Calculated results with some random noise added

## In0.5Ga0.5As, with In and Ga in alternate (001) planes (the real alloy is mostly random), complex of Si substituting for In and an extra, interstitial H atom
approximate HSE06 results
binding energy (positive if they attract) (between neutral defects): 0.87 eV

## 4H-SiC (space group P63mc), O at a site normally held by C as a nearest neighbour of Ga substituting for Si
approximate HSE06 results
pair binding energy for a Fermi level at the conduction band's bottom: 0.69 eV